# Approximate values from a learned model (not first-principles results)

We ran ML-r2SCAN+rVV10 with HSE06 band edges on the Bi2Te3 (0001) (R-3m)/BaTiF6 (11-20) (R-3m) interface and found that its valence band offset (film relative to the substrate) is 5.23 eV.
When a MoAl5 contact on 3C-SiC (110) is calculated with ML-r2SCAN with HSE06 band edges (remark: this method failed a lab check), the electron injection barrier is 0.67 eV.
When amorphous Hf0.66Zr0.22Y0.12O0.78N0.78 is calculated with ML-r2SCAN+rVV10 (remark: a learned potential made the glass), the density is 8.45 g/cm^3.
We ran ML-HSE06 on monoclinic Rh2Ca3P (space group Pm, no. 6) and found that its estimated bandgap energy is 0.00 eV.
We ran ML-r2SCAN with HSE06 band edges on TiIr on AlN(0001) (remark: this method failed a lab check) and found that its electron injection barrier is 2.88 eV.
We ran ML-HSE06 + SOC on the interface of Ge with Ge0.84375Si0.15625, pseudomorphic on GaAs(110) (remark: this method failed a lab check) and found that its conduction band offset (second layer relative to the first layer) is 0.00 eV.
We ran ML-r2SCAN on Ru with Cr in solid solution (550 K) and found that its Gibbs energy of GB segregation is -0.18 eV.
We ran ML-r2SCAN on the (011) facet of orthorhombic Sr2PbBi2 (space group Immm, no. 71) and found that its workfunction is 3.53 eV.
When KErP2S7 (space group P21/c) is calculated with ML-r2SCAN+rVV10, the isotope-pure κph at room temperature, averaged over directions (BTE, r2SCAN) is 0.57 W m-1 K-1.
When the (001) surface of SrSbTiPd2 (space group I-4m2) is calculated with ML-r2SCAN, the surface energy per unit area is 0.90 J m-2.
We ran ML-r2SCAN on hexagonal Y6RuBi2 (space group P-62m, no. 189) and found that its αV/3 at room temperature is 12.1 ×10⁻⁶ K⁻¹.
When Mn2CoGe (space group P4/nmm) is calculated with ML-r2SCAN, the ħω_p is 3.14 eV.
We ran ML-r2SCAN with HSE06 band edges on Hf3Ge2 on AlN(000-1) (remark: this method failed a lab check) and found that its electron injection barrier is 2.61 eV.
We ran ML-r2SCAN+rVV10 with HSE06 band edges on the MgO (100) (Fm-3m)/Sm2O2Te (101) (I4/mmm) interface, lattice match 3 (remark: 4f levels left out) and found that its valence band offset (film relative to the substrate) is -2.80 eV.
We ran ML-r2SCAN+rVV10 on the TiN (110)–ML ZrNCl interface and found that its ideal work of separation (unrelaxed) is 1.18 J m-2.
We ran ML-r2SCAN+rVV10 on amorphous N47Ga47H6 at 2.577 g/cm³ (remark: a learned potential made the glass) and found that its Young's modulus (Y) is 192 GPa.
When the (Sc_S + S_Sc) defect complex in trigonal Sc9S2 (space group P3m1, no. 156) (charge: 0) is calculated with ML-r2SCAN, the formation energy of a close antisite pair is 2.93 eV.
When orthorhombic La2AlPd3Pt15 (space group Imm2, no. 44) is calculated with ML-r2SCAN, the ħω_p is 3.21 eV.
When amorphous La48Y22Hf18Ti12 oxide is calculated with ML-r2SCAN+rVV10 (remark: a learned potential made the glass), the E_form is -3.74 eV/atom.
We ran ML-r2SCAN on the (331) surface of As (space group Fm-3m) and found that its workfunction is 4.59 eV.
We ran ML-HSE06 on the (100) facet of triclinic P2S3 (space group P-1, no. 2) (from the bulk band edges) and found that its ionization potential (IP) is 6.48 eV.
When a Ti5Sn3 contact on Si (100), with segregated Li is calculated with ML-r2SCAN, the γ_int is 0.15 J m-2.
We ran ML-HSE06 on orthorhombic La4Al6Ag16O19 (space group Immm, no. 71) and found that its estimated bandgap energy is 0.00 eV.
We ran ML-r2SCAN on orthorhombic HoRhS3 (space group Pnma, no. 62) (remark: without LO-TO splitting) and found that its maximum zone-center phonon frequency (no LO-TO splitting) is 368 cm-1.
When the interface of Ga0.8125In0.1875As with In0.4375Al0.25Ga0.3125P, pseudomorphic on GaAs(001) is calculated with ML-HSE06 + SOC (remark: this method failed a lab check), the valence band offset (first layer relative to the second layer) is 0.70 eV.
We ran ML-r2SCANh on monoclinic Ba2Hf3TiO10 (space group P2/m, no. 10) (remark: without LO-TO splitting) and found that its maximum zone-center phonon frequency (no LO-TO splitting) is 835 cm-1.
We ran ML-r2SCAN on Ti2Ga5Ge (space group Pmmn) and found that its ħω_p is 4.05 eV.
We ran ML-r2SCAN on monoclinic CsNaWS4 (space group P2_1/m, no. 11) and found that its high-frequency dielectric constant ε∞ (r2SCAN) is 4.02.
When the (11-22) facet of hexagonal Ti5ZnSn3 (space group P6_3/mcm, no. 193) is calculated with ML-RPBE, the adsorption energy of atomic hydrogen at the GGA-RPBE level is -0.97 eV.
We ran ML-r2SCAN on monoclinic NiMnSe4 (space group P2_1/c, no. 14) and found that its modulus of rigidity (G) is 42.3 GPa.
When triclinic Ta7S8 (space group P-1, no. 2) is calculated with ML-r2SCAN, the modulus of rigidity (G) is 73 GPa.
When amorphous ZrO2-HfO2-Nb2O5 (molar ratio 71.9:24:4.2) is calculated with ML-r2SCAN+rVV10 (remark: a learned potential made the glass), the Young's modulus (Y) is 138 GPa.